Task: estimate the ML-r2SCAN meta-GGA result for tetragonal Nb5Ga4Pd (P4/mmm, no. 123).
Answer: states at Fermi level 0.51 per eV per atom

Task: estimate the ML-HSE06 hybrid DFT result for monoclinic Ag2ZrO3 (C2/m, no. 12).
Answer: predicted least direct gap 2.7 eV